Machine-learning estimates for possibly hypothetical materials (not calculations).

When F on O's site in Sr2GeO4 (space group P21/c) (in the growth that favours it most) is calculated with ML-r²SCAN with HSE06 band edges (remark: further charges may be stable), the energy of formation for net charge -1 with the electron chemical potential at the VBM is 5.55 eV.

When a S-on-N antisite defect in tetragonal CuGa₃N₂S₂ (space group P-4m2) (growth conditions most conducive to defect formation) is calculated with ML-r²SCAN+rVV10 with HSE06 band edges (remark: further charges may be stable), the energy of formation for net charge -1 with the electron chemical potential at the VBM is 4.54 eV.

We ran ML-r²SCAN+rVV10 with HSE06 band edges on a Ge vacancy defect in orthorhombic MgGeSbAs (space group Ibam) (growth conditions most conducive to defect formation) (remark: further charges may be stable) and found that its energy of formation for net charge -1 with the electron chemical potential at the VBM is 2.60 eV.

We ran ML-r²SCAN with HSE06 band edges on C incorporated on the As sublattice in tetragonal zinc silicon arsenide (space group I-42d) (growth conditions most conducive to defect formation) (remark: further charges may be stable) and found that its energy of formation for net charge -1 with the electron chemical potential at the VBM is 2.48 eV.

We ran ML-r²SCAN with HSE06 band edges on interstitial O in CsK2Yb(PO4)2 (space group P21) (in the growth that favours it most) (remark: further charges may be stable) and found that its energy of formation for net charge -1 with the electron chemical potential at the VBM is 5.10 eV.

We ran ML-r²SCAN+rVV10 with HSE06 band edges on Li incorporated on the Hg sublattice in tetragonal HgCa₂ZnSe₄ (space group I-4) (growth conditions most conducive to defect formation) (remark: further charges may be stable) and found that its energy of formation for net charge -1 with the electron chemical potential at the VBM is 1.36 eV.

We ran ML-r²SCAN with HSE06 band edges on a H interstitial in hexagonal CuSPN (space group P6₃mc) (growth conditions most conducive to defect formation) (remark: further charges may be stable) and found that its energy of formation for net charge -1 with the electron chemical potential at the VBM is 2.53 eV.

We ran ML-r²SCAN+rVV10 with HSE06 band edges on Tb incorporated on the Pd sublattice in monoclinic ZrPdF₆ (space group P2/c) (growth conditions most conducive to defect formation) (remark: further charges may be stable) and found that its energy of formation for net charge -1 with the electron chemical potential at the VBM is 6.01 eV.

When Mn incorporated on the Cu sublattice in tetragonal AgCuAl₂Te₄ (space group I-4) (growth conditions most conducive to defect formation) is calculated with ML-r²SCAN+rVV10 with HSE06 band edges (remark: further charges may be stable), the energy of formation for net charge -1 with the electron chemical potential at the VBM is 3.43 eV.

When Zr incorporated on the Bi sublattice in monoclinic Bi₃In₅S₁₂ (space group C2/m) (growth conditions most conducive to defect formation) is calculated with ML-r²SCAN with HSE06 band edges (remark: further charges may be stable), the energy of formation for net charge -1 with the electron chemical potential at the VBM is 3.04 eV.

When S incorporated on the As sublattice in monoclinic Ge₂SiAs₃ (space group C2/m) (growth conditions most conducive to defect formation) is calculated with ML-r²SCAN+rVV10 with HSE06 band edges (remark: further charges may be stable), the energy of formation for net charge -1 with the electron chemical potential at the VBM is 2.64 eV.

We ran ML-r²SCAN with HSE06 band edges on a H interstitial in triclinic Ba₃Al₄O₉ (space group P-1) (growth conditions most conducive to defect formation) (remark: further charges may be stable) and found that its energy of formation for net charge -1 with the electron chemical potential at the VBM is 5.39 eV.

When a Si-on-S antisite defect in tetragonal Al₂SiS (space group I-42d) (growth conditions most conducive to defect formation) is calculated with ML-r²SCAN with HSE06 band edges (remark: further charges may be stable), the energy of formation for net charge -1 with the electron chemical potential at the VBM is 2.56 eV.

When Nd on Zn's site in AgZn3GaS5 (space group P1) (in the growth that favours it most) is calculated with ML-r²SCAN with HSE06 band edges (remark: further charges may be stable), the energy of formation for net charge -1 with the electron chemical potential at the VBM is 5.66 eV.

We ran ML-r²SCAN with HSE06 band edges on a H interstitial in rhombohedral copper(I) thiocyanate (space group R3m) (growth conditions most conducive to defect formation) (remark: further charges may be stable) and found that its energy of formation for net charge -1 with the electron chemical potential at the VBM is 2.61 eV.

We ran ML-r²SCAN+rVV10 with HSE06 band edges on Sb incorporated on the Pb sublattice in monoclinic lead diselenide (space group P2₁/c) (growth conditions most conducive to defect formation) (remark: further charges may be stable) and found that its energy of formation for net charge -1 with the electron chemical potential at the VBM is 0.95 eV.

We ran ML-r²SCAN with HSE06 band edges on Br incorporated on the O sublattice in monoclinic sodium aluminum molybdate (space group C2/c) (growth conditions most conducive to defect formation) (remark: further charges may be stable) and found that its energy of formation for net charge -1 with the electron chemical potential at the VBM is 7.23 eV.

We ran ML-r²SCAN+rVV10 with HSE06 band edges on In incorporated on the Ge sublattice in orthorhombic germanium monosulfide (space group Pnma) (growth conditions most conducive to defect formation) (remark: further charges may be stable) and found that its energy of formation for net charge -1 with the electron chemical potential at the VBM is 1.55 eV.

When N incorporated on the S sublattice in triclinic Lu₅GaS₉ (space group P-1) (growth conditions most conducive to defect formation) is calculated with ML-r²SCAN with HSE06 band edges (remark: further charges may be stable), the energy of formation for net charge -1 with the electron chemical potential at the VBM is 3.51 eV.

We ran ML-r²SCAN+rVV10 with HSE06 band edges on F on S's site in HfS3 (space group P21/m) (in the growth that favours it most) (remark: further charges may be stable) and found that its energy of formation for net charge -1 with the electron chemical potential at the VBM is 3.57 eV.

When Si on Bi's site in FrBiF4 (space group Pnma) (in the growth that favours it most) is calculated with ML-r²SCAN with HSE06 band edges (remark: further charges may be stable), the energy of formation for net charge -1 with the electron chemical potential at the VBM is 6.82 eV.

When a W vacancy defect in triclinic Ti₃Nb₂Cu₂₄W₃Se₃₂ (space group P1) (growth conditions most conducive to defect formation) is calculated with ML-r²SCAN with HSE06 band edges (remark: further charges may be stable), the energy of formation for net charge -1 with the electron chemical potential at the VBM is 2.41 eV.

We ran ML-r²SCAN with HSE06 band edges on a Gd vacancy defect in orthorhombic Gd₃BO₆ (space group Cmc2₁) (growth conditions most conducive to defect formation) (remark: further charges may be stable) and found that its energy of formation for net charge -1 with the electron chemical potential at the VBM is 6.21 eV.

We ran ML-r²SCAN with HSE06 band edges on an O-on-Sb antisite defect in hexagonal Ba₃(BO₃)Sb (space group P6₃/mmc) (growth conditions most conducive to defect formation) (remark: further charges may be stable) and found that its energy of formation for net charge -1 with the electron chemical potential at the VBM is 3.96 eV.

We ran ML-r²SCAN with HSE06 band edges on Mg on In's site in InAlP2 (space group P-4m2) (in the growth that favours it most) (remark: further charges may be stable) and found that its energy of formation for net charge -1 with the electron chemical potential at the VBM is 1.45 eV.

When Co incorporated on the Sc sublattice in hexagonal copper scandium oxide (space group P6₃/mmc) (growth conditions most conducive to defect formation) is calculated with ML-r²SCAN with HSE06 band edges (remark: further charges may be stable), the energy of formation for net charge -1 with the electron chemical potential at the VBM is 2.02 eV.

When Sb incorporated on the Se sublattice in ullmannite-type BiIrSe (growth conditions most conducive to defect formation) is calculated with ML-r²SCAN with HSE06 band edges (remark: further charges may be stable), the energy of formation for net charge -1 with the electron chemical potential at the VBM is 1.29 eV.

When a Se vacancy defect in monoclinic Al₁₂Cd₃Sb₁₃TeSe₄ (space group Pc) (growth conditions most conducive to defect formation) is calculated with ML-r²SCAN+rVV10 with HSE06 band edges (remark: further charges may be stable), the energy of formation for net charge -1 with the electron chemical potential at the VBM is 2.52 eV.

We ran ML-r²SCAN+rVV10 with HSE06 band edges on a H interstitial in monoclinic BiGaTe (space group Cm) (growth conditions most conducive to defect formation) (remark: further charges may be stable) and found that its energy of formation for net charge -1 with the electron chemical potential at the VBM is 2.32 eV.

We ran ML-r²SCAN with HSE06 band edges on a H interstitial in tetragonal Zn₄BeS₅ (space group I-4m2) (growth conditions most conducive to defect formation) (remark: further charges may be stable) and found that its energy of formation for net charge -1 with the electron chemical potential at the VBM is 4.42 eV.

We ran ML-r²SCAN+rVV10 with HSE06 band edges on a Be vacancy defect in tetragonal LiBe₂AlSe₄ (space group I-4) (growth conditions most conducive to defect formation) (remark: further charges may be stable) and found that its energy of formation for net charge -1 with the electron chemical potential at the VBM is 2.85 eV.

When F incorporated on the S sublattice in monoclinic BiGaIr₂S₆ (space group P2₁/m) (growth conditions most conducive to defect formation) is calculated with ML-r²SCAN with HSE06 band edges (remark: further charges may be stable), the energy of formation for net charge -1 with the electron chemical potential at the VBM is 2.62 eV.